Machine-learning estimates, not calculations

A pair made of a copper interstitial defect and bromine incorporated on the oxygen sublattice in corundum (alumina) was studied in estimated DFT-HSE06, where its association energy (Fermi energy at the conduction band edge, > 0 is attractive) equals 0.77 eV.

A pair made of a silicon interstitial and a cobalt interstitial defect in silicon was studied in ML-predicted DFT-HSE06, where its association energy (Fermi energy at the valence band edge, > 0 is attractive) equals -0.28 eV.

Within ML-predicted DFT-HSE06, a pair made of tungsten incorporated on the hafnium sublattice and manganese incorporated on the hafnium sublattice in monoclinic hafnium oxide (P2<sub>1</sub>/c, #14) is found to have an association energy (Mn<sub>Hf</sub><sup>3-</sup> + W<sub>Hf</sub><sup>1-</sup> -> (Mn<sub>Hf</sub>-W<sub>Hf</sub>)<sup>4-</sup>, > 0 is attractive) of -0.45 eV.

A pair made of a hydrogen interstitial defect and antimony incorporated on the silicon sublattice in α-quartz silica (P3<sub>2</sub>21, #154) was studied in estimated DFT-HSE06, where its association energy (Sb<sub>Si</sub><sup>1+</sup> + H<sub>i</sub><sup>1+</sup> -> (Sb<sub>Si</sub>-H<sub>i</sub>)<sup>2+</sup>, > 0 is attractive) equals -1.14 eV.

A pair made of zirconium incorporated on the carbon sublattice and chlorine incorporated on the silicon sublattice in 4H-silicon carbide was studied in surrogate DFT-HSE06, where its association energy (Cl<sub>Si</sub><sup>2-</sup> + Zr<sub>C</sub><sup>0</sup> -> (Cl<sub>Si</sub>-Zr<sub>C</sub>)<sup>2-</sup>, > 0 is attractive) equals 2.36 eV.